{"compound": "non-crystalline La–Hf–O–N (36.8 at.% La, 3.2 at.% Hf, 57 at.% O and 3 at.% N)", "method": "ML-r²SCAN", "remark": "a learned potential made the glass", "static dielectric constant": 26.8}